Values estimated by a neural network:

Formula & Symmetry & Theory & Electron effective mass m_n* (density of states) [mₑ] \\
\hline
BeGa₂SnAs₄ & I4̄2m & ML-DFT (r2SCAN) & 0.23 \\
PdCrF₆ & P1̄ & ML-r2SCAN+U & 8 \\
FrLi₂Ag₃P₂ & R3̄m & ML-r2SCAN+rVV10 & 0.4 \\
Ge₃Mo₂W₄O₂₄ & P2/c & ML-DFT (r2SCAN) & 2.0 \\
Rb₂CeReO₄ & I4̄ & ML-DFT (r2SCAN) & 4 \\
C₁₂H₁₂CoN₂O₆As₂ & P1̄ & ML-r2SCAN+rVV10 & 6 \\
Rb₃Y₂CrS₆ & C2/m & ML-DFT (r2SCAN) & 4 \\
AsCdO₃ & R3 & ML-DFT (r2SCAN) & 0.8 \\
Cs₂CdMoS₄ & P4̄2₁c & ML-r2SCAN+rVV10 & 3 \\
CaSn₂S₅ & P1̄ & ML-r2SCAN+rVV10 & 0.4 \\
Cs₃NaSn₂Bi₂P₁₄ & I4/m & ML-r2SCAN+rVV10 & 1.0 \\
barium trifluoromethanesulfonate & C2/c & ML-r2SCAN+rVV10 & 2.0 \\
AgZnVO₄ & P2₁/c & ML-DFT (r2SCAN) & 4 \\
LaFe₁₄AuO₁₉ & P1̄ & ML-DFT (r2SCAN) & 7 \\
VOBr₃ & C2/m & ML-r2SCAN+rVV10 & 12 \\
C₂₀H₂₂CdBr₈O₆ & P1̄ & ML-r2SCAN+rVV10 & 6 \\
Rb₂CaZn₂Se₄ & C2/m & ML-r2SCAN+rVV10 & 0.26 \\
Ba₂CdO₂Br₂ & I4/mmm & ML-r2SCAN+rVV10 & 0.4 \\
VFeBO₃ & P1 & ML-r2SCAN+U & 3 \\
K₂TlPaS₄ & P2/m & ML-r2SCAN+rVV10 & 10 \\
CsSmP₂S₇ & P2₁/c & ML-DFT (r2SCAN) & 4 \\
Tl₂CdMnCl₆ & R3̄ & ML-r2SCAN+U+rVV10 & 0.6 \\
AgTl2ScCl6 & P21/c & ML-r2SCAN+rVV10 & 4 \\
NaLi₂ZrNbS₆ & Ama2 & ML-DFT (r2SCAN) & 1.7 \\
Ag3SbS4 & I-43m & ML-DFT (r2SCAN) & 0.19 \\
Cs₃Na₉PbS₉ & C2/c & ML-DFT (r2SCAN) & 2.2 \\
Zn₇Ga₅N₃O₁₀ & Pmn2₁ & ML-DFT (r2SCAN) & 0.20 \\
C10H16Te2O7 & P1 & ML-r2SCAN+rVV10 & 8 \\
Ba11Mg2Si4As2O18 & P21/c & ML-DFT (r2SCAN) & 1.4 \\
Ca6N3H2I & P-3m1 & ML-DFT (r2SCAN) & 3 \\
C5H5BrOPt & Pca21 & ML-r2SCAN+rVV10 & 5 \\
RbInSeSO8 & P-1 & ML-DFT (r2SCAN) & 0.6 \\